- La6 Mg1 S14 Sn2 [P3]: ML-r2SCAN (remark: without LO-TO splitting) highest optical phonon frequency at Γ 392 cm⁻¹
- Cu4 Mn1 O8 Sn1 [P2₁/c]: ML-PBEsol+U (remark: without LO-TO splitting) highest optical phonon frequency at Γ 666 cm⁻¹
- Mg1 Rh2 S4 [Fd3̄m]: ML-r2SCAN (remark: without LO-TO splitting) highest optical phonon frequency at Γ 388 cm⁻¹
- Be9 Sc1 Si3 [I4/mcm]: ML-r2SCAN (remark: without LO-TO splitting) highest optical phonon frequency at Γ 710 cm⁻¹
- SrCoPRhS [P31m]: ML-r2SCAN (remark: without LO-TO splitting) highest optical phonon frequency at Γ 403 cm⁻¹
- Al6 Ca1 O16 Sc4 [C2/m]: ML-r2SCAN (remark: without LO-TO splitting) highest optical phonon frequency at Γ 886 cm⁻¹
- Bi2 C5 In3 La4 [C2/c]: ML-r2SCAN (remark: without LO-TO splitting) highest optical phonon frequency at Γ 1455 cm⁻¹
- Ba2Ca3Ni4F18 [C2/m]: ML-r²SCAN+U (remark: without LO-TO splitting) highest optical phonon frequency at Γ 508 cm⁻¹
- Sb3O4F [P21/c]: ML-r2SCAN (remark: without LO-TO splitting) highest optical phonon frequency at Γ 766 cm⁻¹
- O8 Pt3 Sn1 [Cmmm]: ML-PBE0 (remark: without LO-TO splitting) highest optical phonon frequency at Γ 761 cm⁻¹
- Au1 F1 O1 [P2₁]: ML-r²SCAN+rVV10 (remark: without LO-TO splitting) highest optical phonon frequency at Γ 720 cm⁻¹
- Al9 La1 N14 Si2 Zn2 [P222₁]: ML-r²SCANh (remark: without LO-TO splitting) highest optical phonon frequency at Γ 926 cm⁻¹
- Co1 Li1 N2 O7 [C2]: ML-r2SCAN (remark: without LO-TO splitting) highest optical phonon frequency at Γ 1438 cm⁻¹
- N3 Sc2 Y1 [Immm]: ML-r2SCAN (remark: without LO-TO splitting) highest optical phonon frequency at Γ 573 cm⁻¹
- C₁₂H₂₁NO [P1̄]: ML-r²SCAN+rVV10 (remark: without LO-TO splitting) highest optical phonon frequency at Γ 3231 cm⁻¹
- Ni1 O8 P2 Zr2 [P2₁/c]: ML-r²SCAN+U (remark: without LO-TO splitting) highest optical phonon frequency at Γ 1056 cm⁻¹